At the ML-PBEsol+U level, K$_3$SbF$_{12}$ (space group No. 2) shows an ε$_s$ of 6.01.

According to ML-r²SCAN, a La$_2$Pd$_5$Sn$_2$(113) slab (space group No. 123) has a surface energy per unit area of 1.00 J m⁻².

At the ML-r2SCAN+rVV10 level, I4/mcm thallium indium diselenide (100) on a P6$_3$/mmc InGaO$_3$(0001) substrate (remark: this method failed a lab check) shows an ideal work of separation of 0.53 J m⁻².

At the ML-r2SCAN+rVV10 with HSE06 band edges level, a P6$_3$/mmc erbium(10-11)/C2/m arsenic telluride (001) Schottky contact (remark: this method failed a lab check; 4f levels left out) shows an n-type SBH of 0.10 eV.

According to ML-r²SCAN, the Na_Nb + Nb_Na antisite pair in KNN (space group No. 26) (charge: 0) has a formation energy of a close antisite pair of 2.63 eV.

At the ML-HSE06 + SOC level, the junction between Al$_{0.1875}$Ga$_{0.8125}$As$_{0.4375}$P$_{0.5625}$ and indium phosphide grown on GaAs(110) (remark: this method failed a lab check) shows an electron barrier from the first layer into the second layer of -0.38 eV.

According to ML-r²SCAN, the (021) surface of Hf3SnO8 (space group Cmmm) has a surface energy per unit area of 1.44 J m⁻².

According to ML-HSE, YHS (space group P-6m2) has an estimated band gap of 2.47 eV.

At the ML-r2SCAN with HSE06's shift level, non-crystalline Y$_{26.3}$Hf$_{12.3}$Si$_{2.5}$O$_{38.9}$N$_{20}$ (remark: a learned potential made the glass; this method failed a lab check) shows an estimated Tauc gap of 3.57 eV.

According to ML-HSE06 + SOC, the junction between GaAs$_{0.5}$Sb$_{0.5}$ and gallium arsenide grown on In$_{0.1875}$Al$_{0.8125}$P(001) (remark: this method failed a lab check) has a hole barrier from the first layer into the second layer of 0.69 eV.

At the ML-r²SCAN level, SrAu$_2$SnSi (space group No. 129) shows a formation energy per atom of -0.56 eV/atom.

According to ML-r²SCAN, In$_4$Si$_3$GeBi$_4$O$_{20}$ (space group No. 186) has a m$_h$* of 5.3 m_0.

According to ML-r²SCAN, Ca$_2$La$_4$HfZrO$_{12}$ (space group No. 1) (calculated at 300 K) has a phonon thermal conductivity of the isotopically pure crystal of 2.38 W/m-K.

At the ML-r²SCAN level, a VCu$_4$Ga$_2$Be(01-18) slab (space group No. 166) shows a work function φ of 4.71 eV.

At the ML-r2SCAN with HSE06 band edges level, the CaMg$_2$/SiGe(100) metal-semiconductor junction (remark: this method failed a lab check) shows an n-type SBH of 0.35 eV.

At the ML-r2SCAN+D3 level, non-crystalline S-Ge-As (19 at.% Ge and 7 at.% As, balance S) (remark: a learned potential made the glass) shows an estimated E$_g$ (without band tails) of 2.43 eV.

According to ML-r2SCAN+rVV10, the (10-14) surface of GeAs2S4 (space group R-3m) (from the bulk band edges) has an ionisation energy of 5.12 eV.

According to ML-r2SCAN+rVV10 with HSE06 band edges, aluminum(001)/yttrium fluoride (010) has an n-type SBH of 3.25 eV.

At the ML-r2SCAN+rVV10 with HSE06 band edges level, a W-for-Nb substitution ($\mathrm{W_{Nb}}$) in K$_3$NbSe$_4$ (space group No. 62) (remark: further charges may be stable) shows a (+/0) thermodynamic transition level above the valence band edge of 1.68 eV.

At the ML-r²SCAN level, Pb$_3$Nb$_4$O$_{13}$ (space group No. 160) shows an ε$_s$ of 123.

At the ML-r2SCAN+rVV10 level, non-crystalline zirconium aluminum bismuth oxide (Zr$_{0.5}$Al$_{0.28}$Bi$_{0.22}$O$_{1.75}$) (remark: a learned potential made the glass) shows an energy of formation of -3.07 eV/atom.

At the ML-r²SCAN level, Zr$_4$Pt$_2$C$_3$ (space group No. 164) shows a formation energy per atom of -0.88 eV/atom.

At the ML-HSE level, cadmium pyrovanadate (space group No. 227) shows an estimated band gap of 2.27 eV.

According to ML-r²SCAN, the Co_Ru + Ru_Co antisite pair in TaCoRuIr (space group No. 47) (charge: 0) has a formation energy of a close antisite pair of -0.05 eV.

At the ML-r2SCAN+rVV10 level, HfMg$_2$Nb$_4$P$_3$N$_3$ (space group No. 216) shows an incompressibility of 186 GPa.

At the ML-r2SCAN+rVV10 level, a Rb$_2$HgPbI$_6$(100) slab (space group No. 225) shows a surface energy per unit area of 0.18 J m⁻².

According to ML-r²SCAN, non-crystalline Si$_{28.1}$Sc$_{10.4}$O$_{41.2}$N$_{20.3}$ (remark: a learned potential made the glass) has an estimated band gap E$_g$ including band-tail states of 3.18 eV.

At the ML model of a dielectric-dependent hybrid + SOC level, KTa0.5Sb0.5O3/Ba0.5Pb0.5Hf0.25Ge0.75O3 on KTaO3(001) (remark: this method failed a lab check) shows a hole barrier from the first layer into the second layer of -1.03 eV.

At the ML-r2SCAN+rVV10 level, non-crystalline hafnium titanium phosphorus oxide (Hf$_{0.66}$Ti$_{0.23}$P$_{0.11}$O$_{2.055}$) (remark: a learned potential made the glass) shows an energy of formation of -3.48 eV/atom.

According to ML-DD-RSH-CAM, N on S's site in Fe2SnS4 (space group P-42m) (remark: further charges may be stable) has a (0/-) thermodynamic transition level above the valence band edge of 1.51 eV.

According to ML-r²SCAN, YTiAl$_4$C$_5$ (space group No. 174) has a Drude plasma energy ħΩ_p of 2.88 eV.

At the ML-r2SCAN with hybrid band edges level, the 4H-SiC–N$_{0.7}$La$_{0.3}$O$_{1.5}$ interface (remark: a learned potential made the glass; this method failed a lab check) shows a conduction band offset (insulator minus the semiconductor) of 0.90 eV.